A fitted model's guesses for materials that may not exist (not simulated directly).

MgSnSb2 (I-42d)
functional: ML-DFT-r2SCAN
r2SCAN electronic dielectric constant: 12.0

Y2Te3 (C2/m)
functional: ML-DFT-r2SCAN
modulus of rigidity: 21.3 GPa

ZnSnO3 (R3c, no. 161), Al substituting for Zn (Al(Zn))
functional: ML-DFT-HSE06
remark: further charges may be stable
charge-state transition level (+/0) referenced to the VBM: 3.15 eV

Ba3GaAlSi2 (Imm2, no. 44)
functional: ML-DFT-r2SCAN
bulk resistivity at room temperature: 99 μΩ-cm

AsGaO3 (Cmc2_1, no. 36)
functional: ML-DFT-r2SCAN
r2SCAN electronic dielectric constant: 3.76

Ti5PtSn2 (I4/mcm, no. 140), (211) surface
functional: ML-DFT-r2SCAN
WF: 3.95 eV

BeAlAsSe (P2, no. 3), As-site vacancy (V(As))
functional: ML-DFT-HSE06
remark: further charges may be stable
charge-state transition level (+/0) referenced to the VBM: 1.49 eV

tungsten lanthanum oxide glass (W0.59La0.41O2.385)
functional: ML-r2SCAN with HSE06's shift
remark: a learned potential made the glass; this method failed a lab check
estimated optical band gap (Tauc): 4.42 eV